# ML estimates for real and hypothetical materials (not simulated directly)

ML-r2SCAN meta-GGA run on a-SiO2–Ir3Ga interface (remark: a learned potential made the glass) finished: unrelaxed work of separation = 0.43 J/m²
ML-r2SCAN meta-GGA run on amorphous As95Ta5 oxynitride with 33% N (remark: a learned potential made the glass) finished: formation energy = -1.32 eV/atom
ML-r2SCAN meta-GGA run on ZnNi(101) surface [P4/mmm, No. 123] finished: work function = 4.86 eV
ML-r2SCAN+rVV10 run on Ca(111) coating on TaSi2(10−11) (remark: this method failed a lab check) finished: work of separation = 2.24 J/m²